film of kesterite Cu$_{2}$ZnGeTe$_{4}$(001) on cubic aluminum arsenide (110); ML-r2SCAN+rVV10 (remark: this method failed a lab check); interface separation energy: 0.75 J m⁻²
film of orthorhombic silver thioarsenate (010) on rhombohedral MgAl$_{2}$Se$_{4}$(0001); ML-r2SCAN+rVV10 (remark: this method failed a lab check); interface separation energy: 0.23 J m⁻²
Fm-3m HoTe(100) on Fm-3m Pd(100); ML-r2SCAN+rVV10 (remark: this method failed a lab check); interface separation energy: 3.08 J m⁻²
film of hexagonal hafnium(10$\bar{1}$1) on tetragonal Ba$_{2}$Nb$_{5}$O$_{9}$(001); ML-r2SCAN+rVV10 (remark: this method failed a lab check); interface separation energy: 2.65 J m⁻²
film of cubic Ba$_{3}$SnO(110) on rock-salt magnesium oxide (100), coincidence cell 2; ML-r2SCAN+rVV10 (remark: this method failed a lab check); interface separation energy: 0.29 J m⁻²
film of B2 HoMg(100) on monoclinic tantalum oxynitride (100); ML-r2SCAN+rVV10 (remark: this method failed a lab check); interface separation energy: 3.01 J m⁻²
film of cubic TmAu(100) on rhombohedral magnesium cyanamide (01$\bar{1}$2); ML-r2SCAN+rVV10 (remark: this method failed a lab check); interface separation energy: 1.12 J m⁻²
film of hexagonal hafnium(0001) on rhombohedral thallium bismuth sulfide (0001); ML-r2SCAN+rVV10 (remark: this method failed a lab check); interface separation energy: 1.99 J m⁻²
film of rutile iridium oxide (110) on kesterite CZTS(100); ML-r2SCAN+rVV10 (remark: this method failed a lab check); interface separation energy: 1.71 J m⁻²
film of cubic HfPdSn(110) on bcc molybdenum(110); ML-r2SCAN+rVV10 (remark: this method failed a lab check); interface separation energy: 4.07 J m⁻²
film of cubic copper niobium sulfide (110) on orthorhombic bismuth indate (010); ML-r2SCAN+rVV10 (remark: this method failed a lab check); interface separation energy: 0.99 J m⁻²
film of cubic dititanium carbide (100) on tetragonal tin dioxide (100); ML-r2SCAN+rVV10 (remark: this method failed a lab check); interface separation energy: 4.12 J m⁻²